Surrogate-model predictions

According to ML-estimated r²SCAN+rVV10, hexagonal Cd(0001) grown on tetragonal Zr₅Te₄(110) has an ideal work of separation (W_sep) of 0.9 J m-2.

At the ML-estimated r²SCAN+rVV10 level, F-43m AlP(100) on Fm-3m KI(100) shows an ideal work of separation (W_sep) of 0.46 J m-2.

At the ML-estimated r²SCAN+rVV10 level, orthorhombic RuSb₂(010) grown on cubic KZnF₃(100) shows an ideal work of separation (W_sep) of 0.46 J m-2.

According to ML-estimated r²SCAN+rVV10, face-centered cubic Rh(110) grown on face-centered cubic Pd(100) has an ideal work of separation (W_sep) of 3.8 J m-2.

According to ML-estimated r²SCAN+rVV10, P4/mmm CuAu(101) on Cmcm NbB(001) has an ideal work of separation (W_sep) of 3.46 J m-2.

According to ML-estimated r²SCAN+rVV10, tetragonal AcOCl(001) grown on rutile-type CoF₂(100) has an ideal work of separation (W_sep) of 0.87 J m-2.

According to ML-estimated r²SCAN+rVV10, I-42d ZnGeAs2(100) on F-43m VFeSb(100) has an ideal work of separation (W_sep) of 2.52 J m-2.

At the ML-estimated r²SCAN+rVV10 level, Immm LiC(101) on Im-3 IrSb3(110) shows an ideal work of separation (W_sep) of 0.76 J m-2.